Machine-learning estimates, not calculations

ML-r2SCAN+rVV10 gives a film of rhombohedral Ti5Al2C3(0001) on rhombohedral Ge4As2Te7(0001) (remark: this method failed a lab check: work of separation) an ideal work of separation (W_sep) of 2.45 J/m2.

ML-r2SCAN+rVV10 predicts that a film of cubic NdSe(100) on Co2Si-type Ni2Ge(100) has an ideal work of separation (W_sep) of 2 J/m2.

ML-r2SCAN+rVV10 gives a film of hexagonal LaGa2(10-11) on cubic BaF2(111) (remark: this method failed a lab check: work of separation) an ideal work of separation (W_sep) of 0.59 J/m2.

ML-r2SCAN+rVV10 gives P21/c La2Si2O7(001) on C2/c CaAl4O7(100) an ideal work of separation (W_sep) of 1.86 J/m2.

ML-r2SCAN+rVV10 predicts that a film of full-Heusler Co2MnSn(100) on orthorhombic FeB(110) has an ideal work of separation (W_sep) of 4.49 J/m2.

ML-r2SCAN+rVV10 gives a film of cubic LiZn(100) on Fe2P-type Pd2Si(10-10) an ideal work of separation (W_sep) of 2.61 J/m2.

ML-r2SCAN+rVV10 predicts that Rh(111) on LaGaO3(100) (orthorhombic perovskite structure) (remark: this method failed a lab check: a work of adhesion's change between two substrates) has a separation work of 1.61 J/m2.

ML-r2SCAN+rVV10 predicts that a film of orthorhombic Cu2GeTe3(010) on rhombohedral Sb2Te2Se(0001) (remark: this method failed a lab check: work of separation) has an ideal work of separation (W_sep) of 0.24 J/m2.